{"formula": "BaCaAg2Mn2 intermetallic", "sg": "P-3m1, No. 164", "xc": "ML-r2SCAN", "C12 [GPa]": 34}
{"formula": "WMo3Pt8 intermetallic", "sg": "Cmmm, No. 65", "xc": "ML-r2SCAN", "current spin polarisation P [%]": 5}
{"formula": "strontium calcium phosphide Sr2Ca2P3", "sg": "C2/m, No. 12", "xc": "ML-r2SCAN+rVV10", "cohesive energy [eV/atom]": 3.94}
{"formula": "cesium neodymium telluride CsNdTe2", "sg": "R-3m, No. 166", "xc": "ML-r2SCAN+rVV10 shifted to the HSE06 gap", "maximum theoretical PV efficiency for a 0.5-micrometer-thick absorber (direct absorption only) [%]": 6.8}
{"formula": "ZnAg2(CN)4", "sg": "C2/c, No. 15", "xc": "ML-r2SCAN", "vibrational free energy at 200 K [meV atom⁻¹]": 67.9}
{"formula": "aluminum scandium oxide AlScO4", "sg": "P2/c, No. 13", "xc": "ML-HSE06", "V/N [Å^3/atom]": 9.45}
{"formula": "rubidium copper telluride Rb2Cu2Te5", "sg": "Cmcm, No. 63", "xc": "ML-r2SCAN+rVV10", "transverse acoustic velocity [km s⁻¹]": 1.56}
{"formula": "Cs3Y2ScS6", "sg": "Fdd2", "xc": "ML-r2SCAN+rVV10 shifted to the HSE06 gap", "photon energy hν at the 1 per micron onset of direct absorption [eV]": 3.54}
{"formula": "BaI3Zn4", "sg": "P4/mmm, No. 123", "xc": "ML-r2SCAN", "C66 [GPa]": 12.9}
{"formula": "Ba3La2ScTe9Au3", "sg": "Pnma", "xc": "ML-r2SCAN with spin–orbit coupling", "conduction-electron spin splitting [meV]": 0.0}
{"formula": "barium iron indium sulfide BaFe4InS7", "sg": "P2_1, No. 4", "xc": "ML-r2SCAN+U", "saturation magnetic polarisation Js [T]": 0.004}
{"formula": "strontium tin sulfide Sr2SnS4", "sg": "P2_1/c, No. 14", "xc": "ML-r2SCAN with spin–orbit coupling", "conduction-band spin-splitting coefficient α [eV Å]": 0.0000}
{"formula": "rubidium thallium iron fluoride Rb2TlFe3F12", "sg": "R-3m, No. 166", "xc": "ML-r2SCAN shifted to the HSE06 gap", "maximum theoretical PV efficiency for a 0.5-micrometer-thick absorber (direct absorption only) [%]": 0.1}
{"formula": "Hf5NbZn4", "sg": "P4/mmm", "xc": "ML-r2SCAN", "L* value": 77.7}
{"formula": "SbPtCu", "sg": "Imm2, No. 44", "xc": "ML-r2SCAN", "E-modulus [GPa]": 101}
{"formula": "Cs4ScCr3Si4O16", "sg": "P2, No. 3", "xc": "ML-r2SCAN+U", "V/N [Å^3/atom]": 15.0}